Surrogate-model predictions

molybdenite (MoS₂) [P6₃/mmc], pair made of an arsenic-for-sulfur substitution and a tin-for-molybdenum substitution by ML-HSE -> binding energy for As_{S}¹⁻ + Sn_{Mo}²⁻ → (As_{S}-Sn_{Mo})³⁻ (positive if bound) -0.94 eV
β-Si₃N₄, pair made of an indium-for-silicon substitution and a sulfur-for-nitrogen substitution by ML-predicted HSE (remark: shallow levels aren't counted) -> trap level Et − Ev (2−/0) 4.98 eV
ordered crystalline ZnGaInO₄, interstitial tungsten (Wᵢ) diffusion, +3 charge state by estimated HSE -> migration barrier 1.32 eV
β-Ga₂O₃, pair made of a lithium-for-gallium substitution and a molybdenum-for-gallium substitution by estimated HSE -> binding energy for neutral pair from neutral constituents (positive if bound) 4.15 eV
cubic BAs, pair made of a calcium-for-boron substitution and a silicon-for-boron substitution by ML-predicted HSE -> binding energy for Ca_{B}¹⁻ + Si_{B}¹⁺ → (Ca_{B}-Si_{B})⁰ (positive if bound) 0.4 eV
rock-salt TaC, diffusion of the Ge_{C}-V_{C} complex by ML-r²SCAN -> migration barrier 5.59 eV
HfO2 [Pca21], Si on Hf's site next to interstitial Be by ML-predicted HSE (remark: shallow levels aren't counted) -> trap level Et − Ev (2−/0) 5.17 eV
monoclinic ZrO₂ [P2₁/c], pair made of a copper-for-zirconium substitution and a hafnium-for-zirconium substitution by ML-estimated HSE (remark: shallow levels aren't counted) -> trap level Et − Ev (1+/2+) 0.21 eV
rutile GeO2 [P42/mnm], Be on Ge's site next to Si on O's site by estimated HSE -> binding energy for Be_{Ge}²⁻ + Si_{O}⁴⁺ → (Be_{Ge}-Si_{O})²⁺ (positive if bound) 4.9 eV
zinc-blende GaSb [F-43m], vacancy of Sb next to interstitial N by ML-estimated HSE -> binding energy for EF at midgap (positive if bound) 1.92 eV
fluorite-type CaF₂, interstitial gallium (Gaᵢ) diffusion, +1 charge state by surrogate r²SCAN -> migration barrier 1.15 eV
HfSiO4 [I41/amd], Y on Si's site next to a vacancy of Hf by ML-HSE (remark: shallow levels aren't counted) -> trap level Et − Ev (5−/4−) 3.12 eV
periclase (MgO), pair made of an aluminum-for-magnesium substitution and a phosphorus-for-magnesium substitution by ML-HSE (remark: shallow levels aren't counted) -> trap level Et − Ev (2−/1−) 6.13 eV
cubic Y₂O₃ [Ia3̄], pair made of a gallium-for-yttrium substitution and the nitrogen interstitial by surrogate HSE -> binding energy for neutral pair from neutral constituents (positive if bound) 0.85 eV
zinc-blende AlAs [F4̄3m], pair made of a copper-for-aluminum substitution and a sulfur-for-arsenic substitution by ML-estimated HSE -> binding energy for Cu_{Al}¹⁻ + S_{As}¹⁺ → (Cu_{Al}-S_{As})⁰ (positive if bound) 0.8 eV
sapphire (Al₂O₃), pair made of a tin-for-aluminum substitution and an oxygen vacancy by ML-HSE (remark: shallow levels aren't counted) -> trap level Et − Ev (0/1+) 5.61 eV
Si2N2O [Cmc21], Zr on Si's site next to interstitial K by ML-estimated HSE -> binding energy for Zr_{Si}⁰ + Kᵢ¹⁻ → (Zr_{Si}-Kᵢ)¹⁻ (positive if bound) 1.61 eV
4H-SiC, pair made of a selenium-for-carbon substitution and the fluorine interstitial by ML-estimated HSE (remark: shallow levels aren't counted) -> trap level Et − Ev (1−/0) 2.97 eV
wurtzite AlN [P6₃mc], pair made of the chlorine interstitial and a native nitrogen interstitial by ML-estimated HSE -> binding energy for Clᵢ¹⁺ + Nᵢ¹⁺ → (Clᵢ-Nᵢ)²⁺ (positive if bound) 0.43 eV
rock-salt ZrN, diffusion of the Ga_{Zr}-V_{Zr} complex by ML-r²SCAN -> migration barrier 3.81 eV
wurtzite GaN, pair made of an yttrium-for-gallium substitution and the sodium interstitial by estimated HSE -> binding energy for Y_{Ga}⁰ + Naᵢ¹⁺ → (Y_{Ga}-Naᵢ)¹⁺ (positive if bound) 0.12 eV
zinc-blende SiGe [F-43m], Pd on Si's site next to interstitial O, an ordered alloy by ML-HSE -> binding energy for neutral pair from neutral constituents (positive if bound) 0.36 eV
C [Fd-3m], Pd on C's site next to Sn on C's site by surrogate HSE (remark: shallow levels aren't counted) -> trap level Et − Ev (1+/2+) 0.45 eV
hexagonal La₂O₃, interstitial zirconium (Zrᵢ) diffusion, +4 charge state by surrogate r²SCAN -> migration barrier 1.74 eV
zinc-blende GaAs [F4̄3m], pair made of a fluorine-for-arsenic substitution and a zinc-for-gallium substitution by surrogate HSE -> binding energy for EF at the CBM (positive if bound) 0.39 eV
diamond-cubic Si, diffusion of the H_{Si}-V_{Si} complex, neutral by ML-predicted HSE -> migration barrier 1.76 eV
tetragonal TiSrO₃ [I4/mcm], pair made of a cadmium-for-titanium substitution and a copper-for-titanium substitution by ML-HSE -> binding energy for neutral pair from neutral constituents (positive if bound) 0.52 eV
rhombohedral AlLaO₃ [R3̄c], pair made of a carbon-for-lanthanum substitution and the copper interstitial by ML-predicted HSE -> binding energy for C_{La}⁵⁻ + Cuᵢ¹⁺ → (C_{La}-Cuᵢ)⁴⁻ (positive if bound) 3.48 eV
h-BN [P63/mmc], vacancy of B next to interstitial Fe by ML-predicted HSE -> binding energy for EF at midgap (positive if bound) 5.11 eV
quartz (SiO₂) [P3₂21], pair made of a scandium-for-silicon substitution and the copper interstitial by ML-estimated HSE -> binding energy for Sc_{Si}¹⁻ + Cuᵢ¹⁻ → (Sc_{Si}-Cuᵢ)²⁻ (positive if bound) -0.11 eV
rutile TiO2 [P42/mnm], Na on Ti's site next to a vacancy of Ti by ML-estimated HSE (remark: shallow levels aren't counted) -> trap level Et − Ev (5−/3−) 1.32 eV
zircon-type ZrSiO₄, pair made of a magnesium-for-zirconium substitution and a tantalum-for-silicon substitution by surrogate HSE -> binding energy for Mg_{Zr}²⁻ + Ta_{Si}⁰ → (Mg_{Zr}-Ta_{Si})²⁻ (positive if bound) 0.38 eV